# Properties predicted by machine learning for possibly hypothetical materials (not calculations)

## monoclinic Nd₃CoGe₃ (201̄) (C2/m)
ML-DFT (r2SCAN) results
work function Φ: 2.51 eV

## Zn₀.₀₆₂₅Mg₀.₉₃₇₅S₀.₅₆₂₅Se₀.₄₃₇₅/In₀.₆₂₅Ga₀.₃₇₅As₀.₆₂₅P₀.₃₇₅, strained to In₀.₃₇₅Al₀.₆₂₅As (001)
ML-HSE06 with spin–orbit coupling results
remark: this method failed a lab check
valence-band offset (first layer minus the second layer): -1.85 eV

## tetragonal Zn₂SnSiN₄ (I4̄2m)
ML-DFT (r2SCAN) results
r2SCAN-BTE orientationally averaged lattice thermal conductivity at 300 K in the isotopically pure limit: 48 W/mK

## rhombohedral RbNaMgP₂O₇ (R3̄)
ML-DFT (r2SCAN) results
static dielectric constant κ: 6.7

## TaAl3Pd7RuRh2 (P-6)
ML-DFT (r2SCAN) results
formation energy per atom: -0.56 eV/atom

## Li2CaSn2Te4 (R3m)
ML-DFT (r2SCAN) results
r2SCAN-BTE orientationally averaged lattice thermal conductivity at 300 K in the isotopically pure limit: 1.31 W/mK

## Ni (001) on a WO₃ (1̄01) (monoclinic tungsten trioxide structure) substrate
ML-r2SCAN+rVV10 with HSE06 band edges results
Φ_Bn: 0.01 eV

## SrLi2Ga4NiO9 (R3m)
ML-hybrid DFT (HSE06) results
estimated energy gap: 3.47 eV